Surrogate-model predictions

{"compound": "cubic yttrium hexaboride (111) with a hexagonal osmium (0001) overlayer", "method": "ML-estimated r2SCAN+rVV10", "work of separation [J/m²]": 3.66}
{"compound": "rhombohedral Ti8C5 (01-15) with a hexagonal lutetium (0001) overlayer", "method": "ML-estimated r2SCAN+rVV10", "work of separation [J/m²]": 3.33}
{"compound": "C2/m Ni3Sn4(001) on P6/mmm LaGa2(0001)", "method": "ML-estimated r2SCAN+rVV10", "work of separation [J/m²]": 2.37}
{"compound": "orthorhombic antimony selenide (100) with a cubic ThRh3 (110) overlayer", "method": "ML-estimated r2SCAN+rVV10", "remark": "this method failed a lab check: work of separation", "work of separation [J/m²]": 2.46}
{"compound": "I4/mmm OsAl2(101) on P63/mmc WS2(0001)", "method": "ML-estimated r2SCAN+rVV10", "work of separation [J/m²]": 0.63}
{"compound": "trigonal ditantalum nitride (11-2-1) with a trigonal dititanium oxide (01-11) overlayer", "method": "ML-estimated r2SCAN+rVV10", "work of separation [J/m²]": 4.62}
{"compound": "Pm-3n Mo3Ge(111) on Fm-3m Pt(111)", "method": "ML-estimated r2SCAN+rVV10", "work of separation [J/m²]": 4.9}
{"compound": "monoclinic molybdenum dioxide (010) with a hexagonal beryllium (0001) overlayer", "method": "ML-estimated r2SCAN+rVV10", "work of separation [J/m²]": 2.75}
{"compound": "cubic niobium-tin (110) with a cubic ScPt (110) overlayer", "method": "ML-estimated r2SCAN+rVV10", "work of separation [J/m²]": 3.37}
{"compound": "orthorhombic Sr2SnS4 (100) with a cubic erbium arsenide (100) overlayer", "method": "ML-estimated r2SCAN+rVV10", "remark": "this method failed a lab check: work of separation", "work of separation [J/m²]": 0.53}
{"compound": "orthorhombic LaAsTe (001) with a hexagonal LaZn5 (10-10) overlayer", "method": "ML-estimated r2SCAN+rVV10", "remark": "this method failed a lab check: work of separation", "work of separation [J/m²]": 1.5}
{"compound": "cubic gallium antimonide (110) with a hexagonal tungsten mononitride (10-12) overlayer", "method": "ML-estimated r2SCAN+rVV10", "remark": "this method failed a lab check: work of separation", "work of separation [J/m²]": 2.29}
{"compound": "Pm-3m TbZn(110) on Pnma GdAlO3(110)", "method": "ML-estimated r2SCAN+rVV10", "remark": "this method failed a lab check: work of separation", "work of separation [J/m²]": 1.68}
{"compound": "trigonal titanium diselenide (0001) with a cubic TiTc (110) overlayer", "method": "ML-estimated r2SCAN+rVV10", "work of separation [J/m²]": 2.12}
{"compound": "hexagonal magnesium (10-10) with a hexagonal terbium (10-11) overlayer", "method": "ML-estimated r2SCAN+rVV10", "work of separation [J/m²]": 1.77}
{"compound": "Pm-3m TmAu(111) on P6/mmm NbB2(0001)", "method": "ML-estimated r2SCAN+rVV10", "work of separation [J/m²]": 3.54}
{"compound": "cubic cesium lead fluoride (110) with a cubic YZn (110) overlayer", "method": "ML-estimated r2SCAN+rVV10", "remark": "this method failed a lab check: work of separation", "work of separation [J/m²]": 1.41}
{"compound": "cubic calcium selenide (100) with a hexagonal niobium diselenide (0001) overlayer", "method": "ML-estimated r2SCAN+rVV10", "remark": "this method failed a lab check: work of separation", "work of separation [J/m²]": 0.42}
{"compound": "cubic sodium sulfide (111) with a tetragonal AlInP2 (100) [zincblende (110)] overlayer", "method": "ML-estimated r2SCAN+rVV10", "work of separation [J/m²]": 0.42}
{"compound": "P-6m2 WC(11-20) on P4/mmm BaNb4O6(001)", "method": "ML-estimated r2SCAN+rVV10", "work of separation [J/m²]": 1.99}
{"compound": "cubic tantalum carbide (100) with a cubic scandium monoselenide (100) overlayer", "method": "ML-estimated r2SCAN+rVV10", "work of separation [J/m²]": 1.37}
{"compound": "hexagonal ruthenium (10-11) with a cubic neodymium monoselenide (100) overlayer", "method": "ML-estimated r2SCAN+rVV10", "work of separation [J/m²]": 2.78}
{"compound": "orthorhombic Cu2SnTe3 (010) with an orthorhombic niobium monoboride (111) overlayer", "method": "ML-estimated r2SCAN+rVV10", "work of separation [J/m²]": 2.01}
{"compound": "cubic nickel (111) with a tetragonal molybdenum dioxide (100) overlayer", "method": "ML-estimated r2SCAN+rVV10", "work of separation [J/m²]": 1.69}
{"compound": "Pd(001) on C(111) (diamond structure)", "method": "ML-estimated r2SCAN+rVV10", "remark": "this method failed its lab check", "work of separation [J/m²]": 2.19}
{"compound": "cubic praseodymium(III) oxide (110) with a cubic diiridium phosphide (110) overlayer", "method": "ML-estimated r2SCAN+rVV10", "remark": "this method failed a lab check: work of separation", "work of separation [J/m²]": 2}
{"compound": "P4/nmm LaOF(001) on I4/mmm Ba2ZnN2(001)", "method": "ML-estimated r2SCAN+rVV10", "work of separation [J/m²]": 0.96}
{"compound": "cubic barium oxide (100) with a cubic Ta3Al2C (110) overlayer", "method": "ML-estimated r2SCAN+rVV10", "remark": "this method failed a lab check: work of separation", "work of separation [J/m²]": 1.77}
{"compound": "cubic VIr3 (100) with a hexagonal niobium nitride (10-10) overlayer", "method": "ML-estimated r2SCAN+rVV10", "work of separation [J/m²]": 3.63}
{"compound": "orthorhombic molybdenum trioxide (100) with a tungsten (110) [Im-3m] overlayer", "method": "ML-estimated r2SCAN+rVV10", "remark": "this method failed a lab check: work of separation", "work of separation [J/m²]": 2.22}
{"compound": "cubic barium oxide (100) with a cubic silicon (111) overlayer", "method": "ML-estimated r2SCAN+rVV10", "work of separation [J/m²]": 1.18}
{"compound": "P63/mmc MoS2(0001) on P63/mmc WS2(0001)", "method": "ML-estimated r2SCAN+rVV10", "work of separation [J/m²]": 0.38}